Approximate values: calculated results with some random noise added.

For the upper limit on E_mig for (0 0 1) in-plane diffusion for Au hopping between interstitial positions in monoclinic InGaZnO4 (IGZO) (No. 10, ordered crystalline, singly positive) (remark: r2SCAN's barrier changed by +0.31 eV from the smaller supercell to the larger, so it may not be converged in the cell's size), the approximate DFT-r2SCAN value is about 1.1 eV.
For a system consisting of the junction between In0.4375Al0.4375Ga0.125As and AlP1−xSbx (x = 0.5), pseudomorphic on InP(001), the approximate HSE06 + spin-orbit coupling conduction band offset E_c(second layer) − E_c(first layer) is -0.03 eV.
For the Pd(Sr) alloy at 400 K, the Gibbs free energy of grain boundary segregation expected from approximate DFT-r2SCAN is about -0.71 eV.
Approximate DFT-r2SCAN puts the dopant energy at the interface relative to that in bulk In0.25Ga0.75N for B in place of Ga or In at the interface of In0.25Ga0.75N on GaN(0001) (2.85×10¹⁴ per cm²) at about -0.07 eV.
